Task: estimate the ML-r²SCAN+rVV10 result for the (001) surface of H3C3N (space group C2).
Answer: surface formation energy 0.1 J/m2

Q: What does ML-DFT-r2SCAN give for the (10-12) surface of Hf2CuZn3 (space group P3m1)?
A: The surface formation energy is 1.8 J/m2.

Task: estimate the ML-DFT-r2SCAN result for a single Sc ↔ Ti site swap in N6 Sc5 Ti1 (space group C2/m) (charge: 0).
Answer: close anti-site pair energy 0.0 eV

Task: estimate the ML-r²SCAN+rVV10 result for monolayer MoTe2 on VN(100).
Answer: W_ad (unrelaxed) 0.6 J/m2

Q: What does ML-r²SCAN+rVV10 give for Li2TeCl6 (space group Pm)?
A: The effective mass of electrons is 1.5 m_0.

Task: estimate the ML-DFT-r2SCAN result for Co7 Ga6 Sb1 (space group P21/m).
Answer: enthalpy of formation -0.1 eV per atom

Q: What does ML-r²SCAN with HSE06 band edges give for the Hf2Ga3/diamond (001) interface (remark: this method failed a lab check)?
A: The electron Schottky barrier is 3.9 eV.

Q: What does ML-r²SCAN+rVV10, from the Fermi surface give for Ge2 Ta3 (space group R-3m)?
A: The average unscreened plasma frequency is 4.4 eV.

Q: What does ML-r²SCAN+rVV10 with HSE06 band edges give for the rutile-structured titanium dioxide (100)/hafnium (0001) interface?
A: The electron Schottky barrier is 0.3 eV.

Task: estimate the ML-DFT-r2SCAN result for Cs2TiTeO6 (space group R3).
Answer: optical dielectric constant calculated with r2SCAN 3.5

Task: estimate the ML-DFT-r2SCAN result for the (1 0 0) face of Hf6 Sb1 Y1 (space group Pm-3).
Answer: surface formation energy 1.5 J/m2

Task: estimate the ML-r²SCAN+rVV10 result for Am2MgZrO6 (space group P21/c).
Answer: estimated electronic band gap 0.4 eV

Task: estimate the ML-DFT-r2SCAN result for a single P ↔ Sr site swap in Ge1 P1 Sr4 (space group P4/mmm) (charge: 0).
Answer: close anti-site pair energy 4.6 eV

Task: estimate the ML-r²SCAN+rVV10 result for Pt3Sn (111)/single-layer tin selenide.
Answer: W_ad (unrelaxed) 1.6 J/m2

Q: What does ML-DFT-HSE06 give for Be1 Cl4 Fr1 K1 (space group P21/m)?
A: The estimated electronic band gap is 6.7 eV.

Q: What does ML-DFT-r2SCAN give for Ca2La2SiSnN2 (space group P1)?
A: The estimated electronic band gap is 0.0 eV.

Task: estimate the ML-DFT-r2SCAN result for Al3 B9 Mn4 Re2 (space group Pm).
Answer: K_0 212 GPa

Q: What does ML-DFT-r2SCAN give for Co4 Ni7 Zn1 (space group P4/mmm)?
A: The plasma energy ħω_p is 6.0 eV.

Q: What does ML-DFT-HSE06 give for Co12 O35 Sr18 (space group P1)?
A: The optical dielectric constant is 4.3.

Q: What does ML-DFT-r2SCAN give for Ga1 La3 Mg2 (space group P-3m1)?
A: The K_0 is 40 GPa.

Task: estimate the ML-r²SCAN+rVV10 with HSE06 band edges result for cubic lithium sulfide (110) deposited on orthorhombic AlGaN2 (100) [wurtzite (11-20)].
Answer: barrier height for holes going from Li2S to AlGaN2 0.0 eV

Task: estimate the ML-HSE06 + spin-orbit coupling result for the SiGe (Ge fraction 0.21875)–AlAsSb (Sb fraction 0.25) heterointerface grown on Si(001) (remark: this method failed a lab check).
Answer: barrier height for holes going from Si0.78125Ge0.21875 to AlAs0.75Sb0.25 -0.2 eV

Q: What does ML-DFT-r2SCAN give for Ag1 Sn1 Tm1 (space group P63mc)?
A: The plasma energy ħω_p is 2.0 eV.

Q: What does ML-r²SCAN with HSE06's shift give for a-ZrO2–La2O3–P2O5 (67.5 mol% ZrO2, 19.9 mol% La2O3, 12.6 mol% P2O5) (remark: a learned potential made the glass; this method failed a lab check)?
A: The estimated Tauc gap energy E_T is 5.4 eV.